Learned estimates of DFT results for possibly hypothetical materials:

With ML-RPBE, we obtain for the (1 1 2) face of tetragonal Co4ZrHfSi2 in P4/mmm a RPBE Ead(CO) of -1.9 eV.
With ML-r²SCAN+rVV10 with HSE06 band edges, we obtain for ML BiOCl on a Tl(0001) electrode (remark: this method failed a lab check) an electron injection barrier of -0.4 eV.
Calculations on GaCaZrON glass (33.8 at.% Ga, 8 at.% Ca, 2.7 at.% Zr, 38.3 at.% O and 17.2 at.% N) with ML-r²SCAN+rVV10 (remark: a learned potential made the glass) yield a mass per unit volume of 4.8 g/cm³.
Calculations on monoclinic TlK2Cs3F6 in C2/m with ML-DFT (r2SCAN) yield an electron effective mass m* of 1.0 m0.